Every entry in this file is a machine-learned estimate of what the listed functional would return, not a calculated or measured result. Some random noise has been added.

In the case of Se on a host lattice site where ScB12 meets Si(001) (remark: an idealized interface), the best-site segregation energy from ML-predicted r2SCAN is -2.51 eV.
For the segregation energy (minimum dopant energy over interface sites minus its energy within the semiconductor) for an interface between Cr (bcc) and SiGe(110) containing interstitial Nb (remark: an idealized interface), the ML-predicted r2SCAN value is -2.2 eV.
In the case of Ru at an interstitial site in the interfacial region of Be/Si(110) (remark: an idealized interface), the segregation energy from ML-predicted r2SCAN is -1.87 eV.
This section concerns the Ag_i defect located at the Ge(001)/Hf3Rh5 (relaxed from COD 1523697) boundary (remark: an idealized interface), whose segregation energy in ML-predicted r2SCAN is about -1.8 eV.
For N at an interstitial site at the interface of Si(001) with an overlayer of amorphous Al2Hf2O7 (remark: an idealized interface; a learned potential made the glass), ML-predicted r2SCAN gives the interface segregation energy (referenced to the dopant inside the semiconductor, negative if the best interface site attracts it) as about -1.0 eV.
We consider Ag at an interstitial site located at the Ge(001)/Zr boundary (remark: an idealized interface), for which the ML-predicted r2SCAN interfacial dopant segregation energy is about -2.6 eV.
Note on Sc on Ge(110) with a substitutional Se atom at the interface (remark: an idealized interface): segregation energy (minimum dopant energy over interface sites minus its energy within the semiconductor) with ML-predicted r2SCAN is -3.43 eV.
